Estimates for ideal, clean interfaces

orthorhombic Ag3PS4(100) with a cubic Co(111) overlayer by ML-estimated r2SCAN+rVV10 (remark: this method failed a lab check: work of separation) -> work of interfacial separation 1.6 J/m^2
cubic ZrRu(100) with a cubic ErMg(100) overlayer by ML-estimated r2SCAN+rVV10 -> work of interfacial separation 3.8 J/m^2
trigonal GaPO4(0001) with a rhombohedral ZnPdF6(0001) overlayer by ML-estimated r2SCAN+rVV10 -> work of interfacial separation 1.9 J/m^2
hexagonal V2GaC(0001) with a cubic Fe3Al(110) overlayer by ML-estimated r2SCAN+rVV10 -> work of interfacial separation 5.2 J/m^2
orthorhombic Ag2SO4(111) with a rhombohedral Ni3Se2(11-20) overlayer by ML-estimated r2SCAN+rVV10 (remark: this method failed a lab check: work of separation) -> work of interfacial separation 1.6 J/m^2
P4/mbm Hf3Ge2(100) on P-3m1 SrMg2N2(10-11) by ML-estimated r2SCAN+rVV10 (remark: this method failed a lab check: work of separation) -> work of interfacial separation 2.2 J/m^2
hexagonal CuScO2(11-20) with a cubic TbMg(110) overlayer by ML-estimated r2SCAN+rVV10 (remark: this method failed a lab check: work of separation) -> work of interfacial separation 2 J/m^2
orthorhombic ZrSi2(021) with a cubic YZn(111) overlayer by ML-estimated r2SCAN+rVV10 -> work of interfacial separation 2.7 J/m^2
orthorhombic Pd3Te2(010) with a cubic ScPt3(100) overlayer by ML-estimated r2SCAN+rVV10 -> work of interfacial separation 2.9 J/m^2
orthorhombic RuAs2(101) with a cubic LaTe(100) overlayer by ML-estimated r2SCAN+rVV10 (remark: this method failed a lab check: work of separation) -> work of interfacial separation 2.1 J/m^2
Pm-3m HoTl(111) on I4/mcm TiSb2(112) by ML-estimated r2SCAN+rVV10 -> work of interfacial separation 2.4 J/m^2
Pm-3m PaIr3(110) on Fm-3m Pd(111) by ML-estimated r2SCAN+rVV10 -> work of interfacial separation 4.2 J/m^2
Rh(001)/LiGaO2(010) by ML-estimated r2SCAN+rVV10 (remark: this method failed a lab check: a work of adhesion's change between two substrates) -> work of separation (WoS) 1.8 J/m^2
monoclinic SrBiO3(10-1) with a cubic NiMnSb(100) overlayer by ML-estimated r2SCAN+rVV10 (remark: this method failed a lab check: work of separation) -> work of interfacial separation 3.1 J/m^2
tetragonal InBi(001) with a cubic ScNi2(100) overlayer by ML-estimated r2SCAN+rVV10 -> work of interfacial separation 2.3 J/m^2
cubic YRh2(111) with a tetragonal IrO2(101) overlayer by ML-estimated r2SCAN+rVV10 -> work of interfacial separation 4.6 J/m^2
tetragonal Ba2OTe(001) with a cubic PbSe(100) overlayer by ML-estimated r2SCAN+rVV10 -> work of interfacial separation 0.5 J/m^2
cubic ThGe(100) with a W(100) [Im-3m] overlayer by ML-estimated r2SCAN+rVV10 -> work of interfacial separation 4.6 J/m^2
hexagonal PrBr3(10-10) with a hexagonal ThNi2(10-11) overlayer by ML-estimated r2SCAN+rVV10 (remark: this method failed a lab check: work of separation) -> work of interfacial separation 0.6 J/m^2
tetragonal Ta4N5(100) with a cubic CoGa(110) overlayer by ML-estimated r2SCAN+rVV10 -> work of interfacial separation 2.4 J/m^2
hexagonal MgMoN2(10-12) with a cubic LiZn(100) overlayer by ML-estimated r2SCAN+rVV10 (remark: this method failed a lab check: work of separation) -> work of interfacial separation 2.2 J/m^2
cubic ScAl3(100) with a tetragonal RuO2(110) overlayer by ML-estimated r2SCAN+rVV10 -> work of interfacial separation 4 J/m^2
Fm-3m NiSi2(110) on Pnma Ni3B(001) by ML-estimated r2SCAN+rVV10 -> work of interfacial separation 3.9 J/m^2
cubic NbN(100) with a cubic PdCu3(110) overlayer by ML-estimated r2SCAN+rVV10 -> work of interfacial separation 2.2 J/m^2